A fitted model's guesses for materials that may not exist:

With ML-DFT (r2SCAN), we obtain for LuSiO2N(13-2) surface [No. 15] a surface energy of 1.47 J/m².
With ML-DFT (r2SCAN), we obtain for Cs2BaMo2O8 [No. 166] a hole mass of 6.8 m_e.
Calculations on NaMgCd6(22-41) surface [No. 187] with ML-DFT (r2SCAN) yield a surface energy of 0.53 J/m².
With ML-r2SCAN+rVV10, we obtain for MoSiP3(10-12) surface [No. 164] (from the bulk band edges) an ionization potential of 5.27 eV.